Surrogate-model predictions

- CaF2 in Fm-3m, vacancy-mediated S diffusion, fluorite-type, on F's site, paired with a vacancy of F, charge +2: estimated HSE06 kinetic barrier to long-range diffusion 1.7 eV
- quartz-type GeO2, Mo on interstitial sites carrying total charge 0: surrogate r2SCAN migration barrier 1.45 eV
- MgO, Fe(Mg) diffusing via V(Mg) with charge 0, rock-salt: surrogate r2SCAN energy barrier for diffusion (excluding formation) 2.54 eV
- TiSi2 in Fddd, migration of interstitial O, C54: ML-r2SCAN migration barrier 1.07 eV
- BeO in P63mc, +2 state of the Hf interstitial, wurtzite: surrogate r2SCAN rate-limiting migration barrier 1.88 eV
- wurtzite ZnO, C_O-V_O pair with charge -2: ML-HSE06 migration energy 2.83 eV
- Cu2O in Pn-3m, interstitial Ag atom in charge state +1, cuprite: estimated r2SCAN long-range migration barrier 0.29 eV
- zinc-blende ZnSe, Pd_int in charge state +2: ML-estimated HSE06 activation energy for migration 0.69 eV